Machine-learning estimates, not calculations

* TbMg (110)/B₁₃C₂ (011̄2) junction: surrogate r²SCAN+rVV10 ideal work of separation 3.64 J m⁻²
* YIr₂ (100)/Nb₃Sn (100) junction: surrogate r²SCAN+rVV10 ideal work of separation 5.09 J m⁻²
* HgI₂ (001)/CaTe (100) junction: surrogate r²SCAN+rVV10 ideal work of separation 0.36 J m⁻²
* P6/mmm TaB2(0001) on R-3c FeBO3(0001): surrogate r²SCAN+rVV10 (remark: this method failed a lab check: work of separation) ideal work of separation 2.65 J m⁻²
* Ru (0001)/MgI₂ (0001) junction: surrogate r²SCAN+rVV10 (remark: this method failed a lab check: work of separation) ideal work of separation 0.45 J m⁻²
* CaNb₂O₆ (010)/BeSe (100) junction: surrogate r²SCAN+rVV10 ideal work of separation 1.56 J m⁻²
* AuSn₄ (001)/Ta₂Se (001) junction: surrogate r²SCAN+rVV10 ideal work of separation 0.49 J m⁻²
* ferroelectric orthorhombic HfO₂ (100)/Rb₂PtCl₆ (100) junction: surrogate r²SCAN+rVV10 ideal work of separation 0.3 J m⁻²
* hexagonal NbN (101̄0)/PtGe₂ (101) junction: surrogate r²SCAN+rVV10 ideal work of separation 1.53 J m⁻²
* NbIr₃ (100)/tetragonal YSi₂ (103) junction: surrogate r²SCAN+rVV10 ideal work of separation 5.39 J m⁻²
* Bi (0001)/NbAs (101) junction: surrogate r²SCAN+rVV10 ideal work of separation 0.93 J m⁻²
* NiAl (110) bonded to Si-terminated W₅Si₃ (110): surrogate r²SCAN+rVV10 (remark: this method has passed no lab check, and failed one on pairs that react) ideal work of separation 2.83 J m⁻²